Output of a DFT surrogate for possibly hypothetical materials (not simulated directly).

Compound	Space group	Theory	12 component of the elastic stiffness tensor in Voigt notation [GPa]
YbNiMn₂	Cmcm	ML-r2SCAN meta-GGA	38
BaAu₃Sn₄	P4/mmm	ML-r2SCAN meta-GGA	54
La₄CoCu₃Bi₃B₈Ir	P-1	ML-r2SCAN meta-GGA	52
AgGaSiSe₄	I-4	ML-r2SCAN+rVV10	29
Lu₁₅ZrO₂₄	C2	ML-r2SCAN meta-GGA	119
Ru₂CuGa₃	P4/mmm	ML-r2SCAN meta-GGA	142
Pd₂Ir₇Al₁₂	P-6	ML-r2SCAN meta-GGA	146
Nd10Ge3Si3	Cmce	ML-r2SCAN meta-GGA	37
Y₅Si₂Ba₁₂	C2/m	ML-r2SCAN meta-GGA	9
Ag₆MgF₈	R-3	ML-r2SCAN+U	66
Co₃Au₂Al₄	I4/mmm	ML-r2SCAN meta-GGA	123
CaLaGa₄Pd₂	R-3m	ML-r2SCAN meta-GGA	64
ordered MgS₀.₅Se₀.₅	I-42d	ML-r2SCAN+rVV10 and r2SCAN	46
Zr2AsMg	Pmna	ML-r2SCAN meta-GGA	67
thallium phosphide (TlP)	Fm-3m	ML-r2SCAN meta-GGA	39
CaMo₃Ge	I4mm	ML-r2SCAN meta-GGA	101